| compound | symmetry | case | theory | remark | result |
|---|---|---|---|---|---|
| P4132 Nb3Al2C(100) on P42/mnm IrO2(110) | - | - | ML-r²SCAN+rVV10 | this method failed a lab check | separation work 4.25 J/m2 |
| LiMg6GaTe8 | F-43m | (210) surface | ML-r²SCAN | - | energy of adsorption of OH (r²SCAN meta-GGA) -0.54 eV |
| Ir3Ta2MgSb3 | Cc, No. 9 | O_Sb | ML-r²SCAN with HSE06 band edges | further charges may be stable | (1−/0) level relative to the valence band maximum 0.42 eV |
| YHfAs2 | P4/mmm, No. 123 | (1 0 0) slab | ML-r²SCAN | - | r²SCAN ΔE_ads(H) 0.17 eV |